A fitted model's guesses for possibly hypothetical materials (not calculations)

| Crystal | Symmetry | Case | Theory | Remark | Result |
|---|---|---|---|---|---|
| Mg2HgBeS4 | I-42m | (110) surface | ML-r²SCAN+rVV10 | - | surface energy 0.7 J/m2 |
| interface of β-AlInxGa1−xO3 (x = 0.5) with β-(AlxGa1−x)2O3 (x = 0.375), (010) orientation, at the in-plane lattice constant of β-Al1.25In0.25Ga0.5O3 | - | - | an ML model of a dielectric-dependent hybrid with spin–orbit coupling | this method failed a lab check | hole barrier from the first layer into the second 0.0 eV |
| Sr2InNi2Cl8F3 | Pnma | - | ML-r²SCAN | - | hole mass 6 m_e |
| LiAu3S2 | I212121 | - | ML-r²SCAN+rVV10 | - | mean electron effective mass 0.4 m_e |